Values estimated by a neural network for real and hypothetical materials:

We ran ML-HSE06 with spin–orbit coupling on In0.5625Al0.4375As0.4375P0.5625/In0.375Al0.3125Ga0.3125As on InP(001) (remark: this method failed a lab check) and found that its conduction band lineup (second layer measured from the first layer) is -0.34 eV.
When the Si/Al0.5In0.5P heterojunction on a (001) Si0.375Ge0.625 substrate is calculated with ML-HSE06 with spin–orbit coupling (remark: this method failed a lab check), the conduction band lineup (second layer measured from the first layer) is 0.59 eV.
When the GaN/In0.125Al0.75Ga0.125N heterojunction on a (0001) AlN substrate is calculated with ML-HSE06 with spin–orbit coupling (remark: this method failed a lab check), the conduction band lineup (second layer measured from the first layer) is 0.41 eV.
When the AlAs/InP0.75As0.25 heterojunction on a (001) GaAs0.6875Sb0.3125 substrate is calculated with ML-HSE06 with spin–orbit coupling (remark: this method failed a lab check), the conduction band lineup (second layer measured from the first layer) is -0.45 eV.
We ran ML-HSE06 with spin–orbit coupling on In0.3125Al0.6875P/Al0.5625Ga0.4375As0.9375Sb0.0625 on In0.25Ga0.75As(001) (remark: this method failed a lab check) and found that its conduction band lineup (second layer measured from the first layer) is 0.37 eV.
We ran ML-HSE06 with spin–orbit coupling on the InP/Al0.4375Ga0.5625As0.5625Sb0.4375 heterojunction on a (001) InP substrate (remark: this method failed a lab check) and found that its conduction band lineup (second layer measured from the first layer) is 0.56 eV.
We ran ML-HSE06 with spin–orbit coupling on the GaAs0.1875P0.25Sb0.5625/Ga0.5Al0.5As heterojunction on a (001) GaAs0.8125P0.1875 substrate (remark: this method failed a lab check) and found that its conduction band lineup (second layer measured from the first layer) is 0.08 eV.
When the Ga0.5In0.5P/Al0.875In0.125P heterojunction on a (110) Ge substrate is calculated with ML-HSE06 with spin–orbit coupling (remark: this method failed a lab check), the conduction band lineup (second layer measured from the first layer) is -0.22 eV.
When the Ga0.1875In0.8125As/In0.6875Ga0.3125As0.1875P0.8125 heterojunction on a (110) InP substrate is calculated with ML-HSE06 with spin–orbit coupling (remark: this method failed a lab check), the conduction band lineup (second layer measured from the first layer) is 0.28 eV.
We ran ML-HSE06 with spin–orbit coupling on the Al0.25Ga0.75As0.625P0.375/Ga0.9375In0.0625As heterojunction on a (001) GaAs substrate (remark: this method failed a lab check) and found that its conduction band lineup (second layer measured from the first layer) is -0.39 eV.
When the Mg0.375Cd0.125Zn0.5O/GaN heterojunction on a (10−10) GaN substrate is calculated with ML-HSE06 with spin–orbit coupling (remark: this method failed a lab check), the conduction band lineup (second layer measured from the first layer) is 0.19 eV.
We ran ML-HSE06 with spin–orbit coupling on the Al0.3125Ga0.6875As0.625P0.375/Al0.1875Ga0.8125As0.75P0.25 heterojunction on a (001) GaAs substrate (remark: this method failed a lab check) and found that its conduction band lineup (second layer measured from the first layer) is -0.02 eV.
When the Cd0.8125Zn0.1875S/AlSb0.4375As0.5625 heterojunction on a (001) InAs substrate is calculated with ML-HSE06 with spin–orbit coupling (remark: this method failed a lab check), the conduction band lineup (second layer measured from the first layer) is 0.77 eV.
We ran ML-HSE06 with spin–orbit coupling on the In0.125Al0.6875Ga0.1875N/Ga0.9375Al0.0625N heterojunction on a (0001) GaN substrate (remark: this method failed a lab check) and found that its conduction band lineup (second layer measured from the first layer) is -0.33 eV.
We ran ML-HSE06 with spin–orbit coupling on the Ge/O0.6875Si0.3125 heterojunction on a (001) Si substrate (remark: this method failed a lab check) and found that its conduction band lineup (second layer measured from the first layer) is 0.41 eV.
When the GaP/InAs heterojunction on a (001) GaAs substrate is calculated with ML-HSE06 with spin–orbit coupling (remark: this method failed a lab check), the conduction band lineup (second layer measured from the first layer) is -0.65 eV.
We ran ML-HSE06 with spin–orbit coupling on the Ga0.1875In0.8125P/In0.25Al0.375Ga0.375As heterojunction on a (001) InP substrate (remark: this method failed a lab check) and found that its conduction band lineup (second layer measured from the first layer) is 0.11 eV.
When the AlP0.1875As0.8125/Al0.9375In0.0625P heterojunction on a (001) AlAs substrate is calculated with ML-HSE06 with spin–orbit coupling (remark: this method failed a lab check), the conduction band lineup (second layer measured from the first layer) is -0.29 eV.
We ran ML-HSE06 with spin–orbit coupling on the In0.3125Ga0.6875As0.375Sb0.625/InP0.9375As0.0625 heterojunction on a (001) In0.75Al0.25As substrate (remark: this method failed a lab check) and found that its conduction band lineup (second layer measured from the first layer) is -0.07 eV.
When In0.9375Ga0.0625As/Al0.5Ga0.5As0.4375Sb0.5625 on In0.375Al0.625As(001) is calculated with ML-HSE06 with spin–orbit coupling (remark: this method failed a lab check), the conduction band lineup (second layer measured from the first layer) is 1.17 eV.
When the Ga0.125Al0.875As/Zn0.5625Cd0.4375S0.9375Te0.0625 heterojunction on a (001) GaAs substrate is calculated with ML-HSE06 with spin–orbit coupling (remark: this method failed a lab check), the conduction band lineup (second layer measured from the first layer) is -0.53 eV.
We ran ML-HSE06 with spin–orbit coupling on the Cd0.625Zn0.375Se/GaP0.4375As0.5625 heterojunction on a (001) GaAs substrate (remark: this method failed a lab check) and found that its conduction band lineup (second layer measured from the first layer) is 0.66 eV.
When Hg0.1875Mg0.8125Te/Hg0.375Cd0.625Te on CdTe(110) is calculated with ML-HSE06 with spin–orbit coupling (remark: this method failed a lab check), the conduction band lineup (second layer measured from the first layer) is -0.86 eV.
When In0.6875Al0.3125As0.5625P0.4375/Al0.9375Ga0.0625Sb on InP(001) is calculated with ML-HSE06 with spin–orbit coupling (remark: this method failed a lab check), the conduction band lineup (second layer measured from the first layer) is 0.42 eV.